Machine-learning estimates, not calculations

Compound	Method	Interface separation energy [J/m^2]
Ag(111) on top of YGa2(10-11)	ML-estimated r²SCAN+rVV10	1.97
P63/m Nb3S4(10-10) on P63/mmc Co(10-11)	ML-estimated r²SCAN+rVV10	1.86